ML-HSE06 hybrid DFT gives the CaMn2O6Sr (010) surface (Pmc21) (from the bulk band edges) an ionization potential of 7.22 eV.

ML-r2SCAN meta-GGA gives the (111) surface of VMn3 (Fm-3m) a work function of 3.75 eV.

ML-r²SCAN with HSE06 band edges gives the Au2Pb/Si(110) metal-semiconductor junction, with interfacial Hf (remark: this method failed a lab check) an electron barrier of 0.55 eV.

ML-r2SCAN meta-GGA gives the Ca2Pd (101) surface (I41/amd) a surface energy of 0.65 J/m².